ML-r2SCAN predicts that paired Ag-on-In and In-on-Ag antisites in tetragonal silver indium oxide (AgInO2) (P-4m2) (charge: 0) has an energy cost of swapping two nearby atoms of 1.67 eV.
ML-r2SCAN gives monoclinic CaCeBe4O7 (P21/m) (remark: without LO-TO splitting) a highest-frequency Γ mode without LO–TO splitting of 933 cm-1.
ML-r2SCAN predicts that tetragonal Nb8Ge(211) (I4/mmm) has a surface energy γ of 2.28 J m-2.
ML-r²SCAN+rVV10 with HSE06 band edges predicts that Fm-3m NbN(100) on P4/nmm BaHCl(001) (remark: this method failed a lab check) has an n-type SBH of 0.87 eV.
ML-r2SCAN gives Sr4La2Cu3Ge9 (Pmm2) an estimated E_g of 0.00 eV.
ML-r²SCAN+rVV10 predicts that amorphous In2O3–TiO2–SnO2 (36.1 mol% In2O3, 34 mol% TiO2, 29.9 mol% SnO2) (remark: a learned potential made the glass) has a modulus of elasticity of 115 GPa.
ML-r²SCAN+U predicts that rhombohedral calcium carbonate (CaCO3) (R-3c) (remark: without LO-TO splitting) has a highest-frequency Γ mode without LO–TO splitting of 1442 cm-1.
ML-r2SCAN gives a neutral oxygen-site vacancy (VO) in rhombohedral Ho2W3O12 (R-3c) (O-rich limit) a defect formation energy of 5.53 eV.
ML-r2SCAN gives a neutral indium-site vacancy (VIn) in tetragonal TaIn2Os (I4/mmm) (In-rich limit) a defect formation energy of 0.19 eV.
ML-HSE06 gives monoclinic C3H9Cl4SSb (C2/c) an estimated E_g of 3.94 eV.
ML-r2SCAN gives the (11-22) face of hexagonal titanium monosilicide (TiSi) (P-6m2) a nitrogen adsorption energy calculated with the r²SCAN functional of -1.50 eV.
ML-r²SCAN+rVV10 gives the Fm-3m Ir(111)/I4/mmm MoSi2(110) interface (remark: this method failed a lab check) a work per unit area to separate the interface into two free surfaces of 5.42 J m-2.
ML-HSE06 predicts that monoclinic V2SiTe4(011) (P21/c) (from the bulk band edges) has an E_vac − E_VBM of 5.03 eV.
ML-r2SCAN gives monoclinic K2Zn2Te3 (P21/c) a m_h of 0.82 m_0.
ML-r²SCAN with HSE06's shift predicts that amorphous P80Si20 oxide (remark: a learned potential made the glass; this method failed a lab check) has an estimated Tauc band gap of 7.41 eV.
ML-r²SCAN+rVV10 predicts that orthorhombic Bi2GaGe2Te(010) (Cmcm) has a surface energy γ of 0.22 J m-2.
ML-r²SCAN+rVV10 gives the F-43m AlP(111)B/P63mc MoN(10-11) interface (remark: this method failed a lab check) a work per unit area to separate the interface into two free surfaces of 2.73 J m-2.
ML-r2SCAN gives monoclinic Eu2As2O5 (P21/c) (temp. 300 K) an isotopically pure lattice thermal conductivity of 1.44 W/m·K.
ML-r²SCAN+rVV10 gives amorphous Si0.95B0.05O0.99N0.66 (remark: a learned potential made the glass) a mass density of 2.57 g/cc.
ML-r2SCAN gives orthorhombic Y3PdC (Cmcm) a ΔE_f of -0.55 eV/atom.
ML-r2SCAN gives monoclinic In6B2S3 (C2/m) an estimated E_g of 0.00 eV.
ML-r²SCAN+rVV10 gives the (101) surface of Te2O5 (P21/c) a surface energy γ of 0.78 J m-2.
ML-r2SCAN gives an Al3Mn gate on amorphous ZrO2 (remark: a learned potential made the glass) a rigid work of separation of 1.82 J m-2.
ML-r²SCAN+rVV10 with HSE06 band edges predicts that Fm-3m Co(111) on F-43m CdTe(100) (remark: this method failed a lab check) has an n-type SBH of 0.55 eV.